Estimated by a model fitted to DFT

film of TaN (10-10) (P-62m) on InTaO$_{4}$ (010) | estimated r2SCAN+rVV10 (remark: this method failed a lab check: work of separation) | work of separation: 2.98 J/m^2
P4/nmm LaCuOS(102) on Fd-3m Si(100) | estimated r2SCAN+rVV10 | work of separation: 1.72 J/m^2